Estimated by a model fitted to DFT

estimated r2SCAN meta-GGA gives vacancy-mediated Fe diffusion on the Ge sublattice in diamond-cubic Ge (doubly negative) a migration barrier of 1.17 eV.
ML-r2SCAN meta-GGA gives Cu migration by the vacancy mechanism in Al (Fm-3m) (fcc, on Al's site, paired with a vacancy of Al) a migration barrier of 0.77 eV.
ML-r2SCAN meta-GGA gives interstitial Pt diffusion in orthorhombic Si2N2O (doubly positive) a migration barrier of 0.82 eV.
surrogate HSE06 hybrid DFT gives Ge migration by the interstitial mechanism in Sc2O3 (Ia-3) (bixbyite, charge +4) a migration barrier of 2.11 eV.